Machine-learning estimates, not calculations

With surrogate r2SCAN+rVV10, we obtain for the CrB-type tantalum monoboride (111)/hexagonal Ti3Se4(11-20) interface an ideal work of separation (W_sep) of 1.68 J/m2. With surrogate r2SCAN+rVV10, we obtain for a rhodium(001)/zinc oxide (11−20) stack (remark: this method failed a lab check: a work of adhesion's change between two substrates) a separation work of 1.84 J/m2. Calculations on Cmcm YSi(001) on Pnma LaScO3(100) with surrogate r2SCAN+rVV10 (remark: this method failed a lab check: work of separation) yield an ideal work of separation (W_sep) of 1.41 J/m2. With surrogate r2SCAN+rVV10, we obtain for the face-centered cubic gold(100)/tetragonal InGaSb2(100) [zincblende (110)] interface (remark: this method failed a lab check: work of separation) an ideal work of separation (W_sep) of 1.47 J/m2. With surrogate r2SCAN+rVV10, we obtain for the hexagonal molybdenum diselenide (0001)/orthorhombic Ge2ON2(110) interface an ideal work of separation (W_sep) of 0.39 J/m2. Calculations on Im-3m W(100) on Pnma Ca2GeO4(100) with surrogate r2SCAN+rVV10 (remark: this method failed a lab check: work of separation) yield an ideal work of separation (W_sep) of 1.22 J/m2. With surrogate r2SCAN+rVV10, we obtain for the body-centered cubic sodium(100)/orthorhombic barium zinc fluoride (010) interface (remark: this method failed a lab check: work of separation) an ideal work of separation (W_sep) of 0.52 J/m2. With surrogate r2SCAN+rVV10, we obtain for Pnnm CuSe2(101) on P21/m ZrTe3(001) an ideal work of separation (W_sep) of 0.3 J/m2. Calculations on the L12 ScRh3(100)/rhombohedral RbSmSe2(10-14) interface with surrogate r2SCAN+rVV10 (remark: this method failed a lab check: work of separation) yield an ideal work of separation (W_sep) of 1.68 J/m2. Calculations on the tetragonal barium trisulfide (101)/cubic strontium fluoride (111) interface with surrogate r2SCAN+rVV10 yield an ideal work of separation (W_sep) of 0.38 J/m2. Calculations on the cubic aluminum phosphide (110)/orthorhombic K2PtS2(001) interface with surrogate r2SCAN+rVV10 yield an ideal work of separation (W_sep) of 0.28 J/m2. With surrogate r2SCAN+rVV10, we obtain for a beryllium(0001)/lithium niobate (11−20) stack (remark: this method failed a lab check: a work of adhesion's change between two substrates) a separation work of 1.36 J/m2. Calculations on the cubic LuRh2(110)/cubic cobalt disilicide (110) interface with surrogate r2SCAN+rVV10 yield an ideal work of separation (W_sep) of 4.19 J/m2. With surrogate r2SCAN+rVV10, we obtain for the B1 neodymium monotelluride (100)/face-centered cubic thorium(100) interface an ideal work of separation (W_sep) of 1.37 J/m2. With surrogate r2SCAN+rVV10, we obtain for the hexagonal LiPd(10-10)/orthorhombic vanadium monoboride (111) interface an ideal work of separation (W_sep) of 3.42 J/m2. With surrogate r2SCAN+rVV10, we obtain for the orthorhombic nickel germanide (001)/CsCl-type YAg(100) interface an ideal work of separation (W_sep) of 3.23 J/m2. With surrogate r2SCAN+rVV10, we obtain for the β-TeO3(0001)/trigonal CaMg2Sb2(0001) interface an ideal work of separation (W_sep) of 3.21 J/m2. With surrogate r2SCAN+rVV10, we obtain for Fm-3m PrH2(110) on Pm-3m VRh3(100) an ideal work of separation (W_sep) of 2.97 J/m2. With surrogate r2SCAN+rVV10, we obtain for the cubic iridium(110)/hexagonal hafnium(10-10) interface an ideal work of separation (W_sep) of 6.35 J/m2. Calculations on Pm-3m BaMoO3(110) on Cc BiScO3(010) with surrogate r2SCAN+rVV10 (remark: this method failed a lab check: work of separation) yield an ideal work of separation (W_sep) of 2.28 J/m2. With surrogate r2SCAN+rVV10, we obtain for the orthorhombic cobalt sulfarsenide (010)/trigonal barium antimonate (10-12) interface an ideal work of separation (W_sep) of 0.96 J/m2. With surrogate r2SCAN+rVV10, we obtain for the monoclinic Ni3Sn4(100)/orthorhombic thallium fluoride (100) interface (remark: this method failed a lab check: work of separation) an ideal work of separation (W_sep) of 0.8 J/m2. Calculations on the bcc cesium(110)/orthorhombic perovskite gadolinium orthogallate (100) interface with surrogate r2SCAN+rVV10 (remark: this method failed a lab check: work of separation) yield an ideal work of separation (W_sep) of 0.79 J/m2. Calculations on Fd-3m NdPt2(111) on F-43m CdTe(111)B with surrogate r2SCAN+rVV10 (remark: this method failed a lab check: work of separation) yield an ideal work of separation (W_sep) of 2 J/m2.